Machine-learning estimates, not calculations

According to ML-predicted r2SCAN+rVV10, Cmc2<sub>1</sub> ZrGeTe<sub>4</sub> (010)/Immm Sr<sub>2</sub>PdO<sub>3</sub> (001) has a W<sub>sep</sub> of 0.35 J/m².

At the ML-predicted r2SCAN+rVV10 level, R-3c indium fluoride (11-20)/P-3m1 MgBe<sub>2</sub>N<sub>2</sub> (0001) shows a W<sub>sep</sub> of 0.87 J/m².

According to ML-predicted r2SCAN+rVV10, Fm-3m yttrium phosphide (100)/C2/m arsenic telluride (001) (remark: this method failed a lab check: work of separation) has a W<sub>sep</sub> of 0.59 J/m².

At the ML-predicted r2SCAN+rVV10 level, Pm-3m niobium monoxide (100)/P2<sub>1</sub>/m Ir<sub>4</sub>Si<sub>5</sub> (001) shows a W<sub>sep</sub> of 3.73 J/m².